These calculated values have been blurred a little, so none is exact.

Within the approximate HSE06 hybrid DFT approximation, the binding energy (positive if they attract) (between neutral defects) for Zn(Ga)-Mg(Ga) in cubic GaP takes the value about 0.14 eV.
The short answer is that the approximate HSE06 hybrid DFT binding energy (positive if they attract) (between neutral defects) for Ta(Hf)-Ga(Hf) in ordered Hf0.5Zr0.5O2 (Pc, atomically ordered alloy) is 4.34 eV.
Note that the approximate HSE06 hybrid DFT binding energy (positive if they attract) (between neutral defects) for Y(Zr)-P(Si) in zircon (ZrSiO4) is about 5.93 eV.
For Si(i)-Ge(Si) in diamond cubic Si (Fd-3m), approximate HSE06 hybrid DFT gives the binding energy (positive if they attract) (between neutral defects) as 0.34 eV.
Applied to H(i)-F(i) in c-Si, approximate HSE06 hybrid DFT gives the binding energy (positive if they attract) (between neutral defects) as about 2.0 eV.
For reference, the approximate HSE06 hybrid DFT binding energy (positive if they attract) (between neutral defects) for C on O's site next to a vacancy of O in HfO2 (Pca21) is 3.0 eV.
We report the approximate HSE06 hybrid DFT binding energy (positive if they attract) (between neutral defects) for Y(Zr)-F(O) in ZrSiO4 (I4_1/amd) as 5.9 eV.
For a system consisting of Na(Cu)-Cl(O) in cuprite Cu2O, the approximate HSE06 hybrid DFT binding energy (positive if they attract) (between neutral defects) is about 0.61 eV.
Question: For O(i)-O(i) in bixbyite In2O3, what is the binding energy (positive if they attract) (between neutral defects) in approximate HSE06 hybrid DFT? Answer: about 0.07 eV.
According to approximate HSE06 hybrid DFT, the binding energy (positive if they attract) (between neutral defects) for C on O's site next to Sr on Hf's site in HfZrO4 (Pc, an ordered alloy) equals about 5.25 eV.
Approximate HSE06 hybrid DFT predicts the binding energy (positive if they attract) (between neutral defects) for H(i)-V(Sn) in rutile SnO2 (P4_2/mnm) (remark: the host may rearrange around v_Sn–H_i(0); v_Sn–H_i can rearrange into a lower defect; v_Sn(0) can rearrange into a lower defect; the host may rearrange around v_Sn(0); v_Sn can rearrange into a lower defect) to be 3.42 eV.
The approximate HSE06 hybrid DFT binding energy (positive if they attract) (between neutral defects) for Te(As)-Be(Al) in B3 AlAs is 2.66 eV.
With the approximate HSE06 hybrid DFT functional, the binding energy (positive if they attract) (between neutral defects) for N(Ge)-Al(Ge) in Ge-I works out to about 1.5 eV.
For the binding energy (positive if they attract) (between neutral defects) of B(C)-Al(C) in cubic diamond (C), approximate HSE06 hybrid DFT yields 2.61 eV.
The binding energy (positive if they attract) (between neutral defects) obtained with approximate HSE06 hybrid DFT for N on O's site next to a vacancy of Mg in MgO (Fm-3m) (remark: N_O–v_Mg can rearrange into a lower defect) is 2.92 eV.
The binding energy (positive if they attract) (between neutral defects) obtained with approximate HSE06 hybrid DFT for C(As)-B(Ga) in zinc-blende GaAs (F-43m) is -0.29 eV.
